Wherever a method is named below, the value is a machine-learned estimate of what it would give, not a calculation or measurement. Some random noise has been added.

In the surrogate hybrid DFT (HSE06) description of an extra Ru atom between lattice sites attached to a vacant site bordered by four Bi in substitutional positions in diamond-cubic Ge, the neutral-interstitial binding energy is 0.77 eV.
According to surrogate hybrid DFT (HSE06), the binding energy of the complex (neutral defects, energy released on pairing) for a complex of Y substituting for Si and interstitial Na in zinc-blende Si₀.₅Ge₀.₅ (an ordered alloy) equals 2.3 eV.
For the total binding energy for the GaNV cluster in α-germanium (remark: all defects neutral), the surrogate hybrid DFT (HSE06) value is about 2.6 eV.
For the complex formed by substitutional manganese and substitutional tantalum in diamond-cubic germanium, the binding energy Eb (isolated defects minus complex) for neutral defects expected from surrogate hybrid DFT (HSE06) is 2.12 eV.
We report the surrogate hybrid DFT (HSE06) attachment energy (one extra neutral interstitial joining a neutral cluster, positive if bound) for the defect in diamond-cubic Ge (Fd-3m) made by adding one Co atom in an interstitial position to a vacant site bordered by one Se in substitutional positions as about 3.07 eV.
